# Surrogate-model predictions for known or invented materials (not first-principles results)

We ran ML-r2SCAN+rVV10 on Na2 Sb1 Sr1(1 1 0) surface (Fm-3m) and found that its surface energy per unit area is 0.37 J m⁻². We ran ML-HSE06 on Cs2 Mn1 O4 Rb1 (Imm2) and found that its predicted band gap is 3.68 eV. We ran ML-r2SCAN with HSE06 band edges on CoSn2 on β-Ga2O3(100) (remark: this method failed a lab check) and found that its n-type barrier height is 0.62 eV. When amorphous (SiO2)0.6(TiO2)0.4 is calculated with an ML model of a learned potential, the density ρ is 2.73 g/cm^3. We ran ML-r2SCAN on the (112) surface of Sc2Pt4AlSi3 (P-4m2) and found that its vacuum work function is 4.44 eV. We ran ML-r2SCAN on O72 Se1 W5 Y36 (P-1) and found that its electron effective mass is 6.6 m0. When I-42m Cu2HgSiTe4(001) on P-4m2 InGaAs2(100) [zincblende (110)] is calculated with ML-r2SCAN+rVV10 (remark: this method failed a lab check), the W_sep is 0.50 J m⁻². We ran ML-r2SCAN on copper dialuminide/c-BN (110) and found that its interfacial energy is 3.02 J m⁻². When Cu4 In4 Pd17 Sb4 Zr1 (I4mm) is calculated with ML-r2SCAN, the formation energy from the elements is -0.44 eV/atom. We ran ML-DD-RSH-CAM on a sodium antisite on the cadmium site (NaCd) in As1 Cd1 Na1 (P4/nmm) (remark: further charges may be stable) and found that its ε(+/0) − Ev is 0.01 eV. When Ir5 Rh2 Sb1 Sn1 Y1 (R3m) is calculated with ML-r2SCAN, the plasma energy is 3.28 eV. We ran ML-r2SCAN on a neutral Bi vacancy in Rh3Sn2Bi (P6mm) (Bi-rich) and found that its defect formation enthalpy ΔHf is 2.46 eV. When iridium on the phosphorus site (IrP) in diphosphorus trisulfide (C2/m) (under the most favorable growth conditions for the defect) is calculated with ML-r2SCAN+rVV10 with HSE06 band edges (remark: further charges may be stable), the formation energy for EF in the middle of the band gap is 1.28 eV. When Cd1 Ni3(1 1 1) surface (Pm-3m) is calculated with ML-RPBE, the RPBE ΔE_ads(*N) is -0.21 eV. We ran ML-r2SCAN with hybrid band edges on amorphous Ti0.6Be0.4O1.37N0.15 on 4H-SiC (remark: a learned potential made the glass; this method failed a lab check) and found that its CBO (Ti0.6Be0.4O1.37N0.15 minus 4H-SiC) is -0.45 eV. When Ba1 Cu9 Ge4 (Cmmm) is calculated with ML-r2SCAN, the predicted band gap is 0.00 eV. When LaMg8Pd4 (I4/mmm) is calculated with ML-r2SCAN+rVV10, the formation energy from the elements is -0.49 eV/atom. We ran ML-r2SCAN+rVV10 on As2 K4 Zn1 (R-3m) and found that its incompressibility is 17.5 GPa. We ran ML-HSE06, on the structure from r2SCAN on Sr4Y4Mg4Ta3NbO24 (P-1) and found that its high-frequency dielectric constant (HSE06) is 3.89. When amorphous Si71P22C7 is calculated with ML-r2SCAN (remark: a learned potential made the glass; the modulus is about 15% above a fully relaxed glass's), the E-modulus is 92 GPa. We ran ML-r2SCAN on Sr2PtSn (P21/m) and found that its plasma energy is 1.83 eV. We ran an ML model of a dielectric-dependent hybrid + spin-orbit coupling on the junction between CaxPb1−xHfO3 (x = 0.5) and lanthanum scandate (substrate: NaNbO3(001)) (remark: this method failed a lab check) and found that its conduction band step from Ca0.5Pb0.5HfO3 to LaScO3 is 0.85 eV. We ran ML-r2SCAN+rVV10 on platinum (111) in contact with Sn-terminated 211 MAX-type zirconium tin carbide (0001) (remark: this method failed a lab check) and found that its W_sep is 3.75 J m⁻². We ran ML-r2SCAN on In2 Mg1 N2(10-12) surface (P6_3/mmc) and found that its E_vac − E_VBM is 4.20 eV. When amorphous Al0.79La0.14B0.07O0.93N0.38 is calculated with ML-r2SCAN+rVV10 (remark: a learned potential made the glass), the density ρ is 3.69 g/cm^3. We ran ML-r2SCAN on Ru2B3/cadmium telluride (001) and found that its interfacial energy is 1.32 J m⁻². When amorphous Ga7Ge9Si8Te76 is calculated with ML-r2SCAN+D3 (remark: a learned potential made the glass), the predicted electronic band gap ignoring tail states is 0.99 eV. When ScRh/aluminum phosphide (001) is calculated with ML-r2SCAN, the interfacial energy is 0.62 J m⁻². We ran ML-HSE06 + spin-orbit coupling on InAs0.9375P0.0625/Zn0.625Mg0.375Se0.1875Te0.8125 on InP(001) (remark: this method failed a lab check) and found that its conduction band step from InAs0.9375P0.0625 to Zn0.625Mg0.375Se0.1875Te0.8125 is 1.38 eV. When Ca on Ba's site in BaSc2Si3O10 (P21/m) is calculated with ML-HSE06 (remark: further charges may be stable), the ε(0/-) − Ev is 5.80 eV. We ran ML-r2SCAN and HSE06 on Ba1 Fe1 Mg1 N2 (C2/m) and found that its ε(0) is 14.0. When Ba1 Bi2 Ga2 O7 (R32) is calculated with ML-r2SCAN, the ε(0) is 11.3.